Learned estimates of DFT results for known or invented materials (not calculations).

* amorphous niobium tellurium oxide (Te/(Nb+Te) = 0.28): ML-r²SCAN with HSE06's shift (remark: a learned potential made the glass; this method failed a lab check) estimated Tauc optical gap 3.83 eV
* amorphous Ag–As (66 at.% Ag and 34 at.% As): ML-r²SCAN with HSE06's shift (remark: a learned potential made the glass; this method failed a lab check) estimated Tauc optical gap 1.13 eV
* amorphous As59W29Si12 oxide: ML-r²SCAN with HSE06's shift (remark: a learned potential made the glass; this method failed a lab check) estimated Tauc optical gap 4.12 eV
* amorphous zinc germanium lithium oxide (Ge/(Zn+Ge+Li) = 0.32, Li/(Zn+Ge+Li) = 0.16): ML-r²SCAN with HSE06's shift (remark: a learned potential made the glass; this method failed a lab check) estimated Tauc optical gap 3.21 eV